BaCa$_{2}$LaPt [P4/mmm, #123], calcium–barium anti-site defect pair, charge: 0 | ML-r²SCAN | site-exchange energy for two neighboring atoms 0.3 eV
PtIn$_{2}$Se$_{4}$ [I4/m, #87], platinum–indium anti-site defect pair, charge: 0 | ML-r2SCAN+rVV10 | site-exchange energy for two neighboring atoms 1.9 eV
ordered In$_{0.75}$Ga$_{0.25}$N [Cm, #8], gallium–indium anti-site defect pair, charge: 0 | ML-r²SCAN | site-exchange energy for two neighboring atoms -0.4 eV
K$_{2}$MgGeSe$_{4}$ [I-42m, #121], potassium–magnesium anti-site defect pair, charge: 0 | ML-r²SCAN | site-exchange energy for two neighboring atoms 2.3 eV
Rb4NaNp3SeS12 [Pbam], Na and Rb on each other's sites, charge: 0 | ML-r²SCAN | site-exchange energy for two neighboring atoms 0.5 eV
PdAl$_{2}$ [Fm-3m, #225], aluminum–palladium anti-site defect pair, charge: 0 | ML-r²SCAN | site-exchange energy for two neighboring atoms 2.2 eV
Cs$_{3}$TlNi$_{2}$Te$_{3}$S [P2$_{1}$, #4], thallium–nickel anti-site defect pair, charge: 0 | ML-r²SCAN | site-exchange energy for two neighboring atoms 1.2 eV
PdNi [P2$_{1}$/m, #11], nickel–palladium anti-site defect pair, charge: 0 | ML-r²SCAN | site-exchange energy for two neighboring atoms 0.1 eV
Ti$_{3}$Fe$_{5}$Ge$_{2}$ [R-3m, #166], titanium–germanium anti-site defect pair, charge: 0 | ML-r²SCAN | site-exchange energy for two neighboring atoms 0.9 eV
TaSiTe [P4/nmm, #129], silicon–tellurium anti-site defect pair, charge: 0 | ML-r2SCAN+rVV10 | site-exchange energy for two neighboring atoms 2.7 eV
Ba$_{7}$ZnTi$_{8}$O$_{24}$ [I4mm, #107], barium–zinc anti-site defect pair, charge: 0 | ML-r²SCAN | site-exchange energy for two neighboring atoms 2.8 eV
LaInO3 [Pnma], In and La on each other's sites, charge: 0 | ML-r²SCAN | site-exchange energy for two neighboring atoms 2.1 eV
SnP2O6 [I-43m], Sn and P on each other's sites, charge: 0 | ML-r²SCAN | site-exchange energy for two neighboring atoms 3.7 eV
Cu3Al [Pmmn], Cu and Al on each other's sites, charge: 0 | ML-r²SCAN | site-exchange energy for two neighboring atoms 0.5 eV
NaAuS [C2/m, #12], gold–sodium anti-site defect pair, charge: 0 | ML-r²SCAN | site-exchange energy for two neighboring atoms 1.5 eV
Ti$_{7}$Co$_{6}$ [R-3m, #166], cobalt–titanium anti-site defect pair, charge: 0 | ML-r²SCAN | site-exchange energy for two neighboring atoms 0.7 eV
GdSc$_{14}$AlO$_{24}$ [P6$_{3}$/mmc, #194], gadolinium–scandium anti-site defect pair, charge: 0 | ML-r²SCAN | site-exchange energy for two neighboring atoms 0.4 eV
FeBIrOsRh2 [Amm2], B and Rh on each other's sites, charge: 0 | ML-r²SCAN | site-exchange energy for two neighboring atoms 2.6 eV
BaAl(AsO3)F2 [P-62c], Al and As on each other's sites, charge: 0 | ML-r²SCAN | site-exchange energy for two neighboring atoms 2.5 eV
ScMg [Fm-3m, #225], magnesium–scandium anti-site defect pair, charge: 0 | ML-r2SCAN+rVV10 | site-exchange energy for two neighboring atoms 0.6 eV
Nb4V2Sb5 [Ibam], Nb and V on each other's sites, charge: 0 | ML-r²SCAN | site-exchange energy for two neighboring atoms 0.5 eV
BaSrNiCu$_{2}$ [Cmcm, #63], strontium–nickel anti-site defect pair, charge: 0 | ML-r²SCAN | site-exchange energy for two neighboring atoms 2.6 eV
W3V [P4/mmm], V and W on each other's sites, charge: 0 | ML-r²SCAN | site-exchange energy for two neighboring atoms -0.1 eV
K$_{7}$Na$_{7}$Ta$_{2}$As$_{8}$ [P2$_{1}$/m, #11], arsenic–tantalum anti-site defect pair, charge: 0 | ML-r²SCAN | site-exchange energy for two neighboring atoms 3.0 eV
Y2Al2Ga9Ni3 [C2/m], Al and Ga on each other's sites, charge: 0 | ML-r²SCAN | site-exchange energy for two neighboring atoms 0.0 eV
Sc$_{2}$V$_{4}$FeO$_{10}$ [C2/c, #15], vanadium–scandium anti-site defect pair, charge: 0 | ML-r2SCAN+U | site-exchange energy for two neighboring atoms 0.3 eV
CaCuO2 [C2/m], Cu and Ca on each other's sites, charge: 0 | ML-r²SCAN | site-exchange energy for two neighboring atoms 1.8 eV
ScZnPS [P3m1], Sc and P on each other's sites, charge: 0 | ML-r2SCAN+rVV10 | site-exchange energy for two neighboring atoms 4.8 eV
GaSn$_{4}$ [Ccce, #68], gallium–tin anti-site defect pair, charge: 0 | ML-r²SCAN | site-exchange energy for two neighboring atoms 0.2 eV
Li$_{4}$Y$_{3}$BiS$_{8}$ [R-3m, #166], lithium–bismuth anti-site defect pair, charge: 0 | ML-r²SCAN | site-exchange energy for two neighboring atoms 0.6 eV
Ba$_{2}$OP$_{4}$ [Fdd2, #43], oxygen–barium anti-site defect pair, charge: 0 | ML-r2SCAN+rVV10 | site-exchange energy for two neighboring atoms 5.2 eV
Ca$_{19}$Ga$_{8}$N$_{7}$ [Fm-3m, #225], calcium–gallium anti-site defect pair, charge: 0 | ML-r²SCAN | site-exchange energy for two neighboring atoms 2.9 eV